Rough figures, taken from calculations and perturbed at random

Within approximate HSE06, a Li interstitial beside Sr on the Hf site in m-HfO2 (remark: the host may rearrange around Sr_Hf–Li_i(+1); the host may rearrange around Sr_Hf(0)) is found to have an energy lowering upon pairing, Sr_Hf(0) + Li_i(+1) → Sr_Hf–Li_i(+1) of 0.61 eV.